Calculated results with some random noise added

* monoclinic HfO2 (space group P21/c), nearest-neighbour pair of substitutional S on the O site and substitutional S on the O site: approximate HSE06 (remark: S_O–S_O(+6) may not be converged; the host may rearrange around S_O–S_O(+6); a level of S_O–S_O may be missing) +6/+4 charge-state transition energy above the VBM 1.32 eV
* rutile SnO2 (space group P42/mnm), fluorine substituting for oxygen next to a missing tin atom: approximate HSE06 (remark: the host may rearrange around F_O–v_Sn(0); F_O–v_Sn can rearrange into a lower defect) E(0/-2) − E_VBM 2.3 eV